Every entry in this file is a machine-learned estimate of what the listed functional would return, not a calculated or measured result. Some random noise has been added.

Our ML-r2SCAN+rVV10 estimate of the work of adhesion (energy per area to part the interface into relaxed surfaces, leaving the impurity where the energy is lower) for a layer of Mo (110) on a substrate of Mo2C (101) with H at a dose of 5.9e14 cm^-2 sandwiched between them (remark: this method has passed no lab check, and failed one on pairs that react) is about 3.77 J/m^2.
Q: What is the ML-r2SCAN segregation energy (energy change on moving the dopant from inside the semiconductor to its most stable interface site) for the Fe interstitial sitting between the Sn film and the Si (001) surface (remark: an idealized interface)? A: -1.09 eV.
ML-HSE06 puts the pairing energy (neutral pair from neutral constituents, energy released on pairing) for a vacancy of P next to Hf on In's site in zinc-blende InP (F-43m) at 0.3 eV.
Our ML-HSE06 estimate of the binding energy (positive if they attract) (between neutral defects) for a complex of an Al interstitial defect and a Br substitutional (Al(i)–Br(Ge)) in α-Ge is about 3.31 eV.
In ML-HSE06, the pairing energy (positive means attraction) for neutral pair from neutral constituents associated with a pair made of Te at the O position and F at the O position (Te_O–F_O) in monoclinic zirconium oxide (#14) is -0.01 eV.
Our ML-r2SCAN estimate of the work of separation for the Ru (0001)/Ga-terminated Ti2GaC (0001) boundary decorated with 5.3e14 atoms/cm² of B (remark: not checked against measurements) is 3.5 J/m^2.
For the N-on-Si substitution located at the Si (001)/amorphous In0.9P0.1O1.6 boundary (remark: an idealized interface; a learned potential made the glass), the segregation energy per dopant atom at the ML-r2SCAN level of theory is about -1.95 eV.
The short answer is that the ML-r2SCAN segregation energy (negative when the best interface site is more stable than a site inside the semiconductor) for substitutional Sb on the Si site at the interface of Ga on SiGe (001) (remark: an idealized interface) is -1.7 eV.
